Machine-learning estimates, not calculations

Cmcm SrSn (010) grown on P6/mmm NbAu₂ (112̄0) by surrogate r2SCAN+rVV10 → work of separation (WoS) 1.78 J/m2
Fddd TiSi₂ (001) grown on R3̄m Bi₄Se₃ (0001) by surrogate r2SCAN+rVV10 → work of separation (WoS) 0.84 J/m2
P6₃/mmc Nb₄AlC₃ (0001) grown on R3̄m BaTiF₆ (112̄0) by surrogate r2SCAN+rVV10 (remark: this method failed a lab check: work of separation) → work of separation (WoS) 0.61 J/m2
P63/mmc GaSe(0001) on P3121 AlAsO4(0001) by surrogate r2SCAN+rVV10 → work of separation (WoS) 0.33 J/m2
Fm-3m CoSi2(110) on P42/mnm CoF2(110) by surrogate r2SCAN+rVV10 (remark: this method failed a lab check: work of separation) → work of separation (WoS) 1.21 J/m2
I4/mmm TiAl₃ (001) grown on Pm3̄m ScPt₃ (100) by surrogate r2SCAN+rVV10 → work of separation (WoS) 5.93 J/m2
Pnma TiB (101) grown on Pnnm InS (100) by surrogate r2SCAN+rVV10 (remark: this method failed a lab check: work of separation) → work of separation (WoS) 3.1 J/m2
Cmc2₁ Si₂N₂O (110) grown on R3̄c ScBO₃ (101̄1) by surrogate r2SCAN+rVV10 → work of separation (WoS) 1.83 J/m2
Pm-3m VRh3(100) on P63/mmc Ti3AlC2(0001) by surrogate r2SCAN+rVV10 → work of separation (WoS) 5.52 J/m2
Ia3̄ La₂O₃ (110) grown on P4̄m2 AlInP₂ (112) [zincblende (110)] by surrogate r2SCAN+rVV10 → work of separation (WoS) 1.36 J/m2
I4/mmm VNi₃ (001) grown on Pm3̄m TiIr₃ (100) by surrogate r2SCAN+rVV10 → work of separation (WoS) 5.93 J/m2
P4/mmm FeNi (001) grown on Pnma NiSi (111) by surrogate r2SCAN+rVV10 → work of separation (WoS) 4.38 J/m2